Estimates from a network trained on simulations for materials that may not exist.

Task: estimate the ML-r2SCAN+rVV10 result for Ba6MgTlZnPb (R3m).
Answer: density of states at the Fermi level with spin-orbit coupling 0.62 per eV per atom

Task: estimate the ML-r²SCAN result for MgBe13 (No. 226).
Answer: magnetic moment 0.00 μB/atom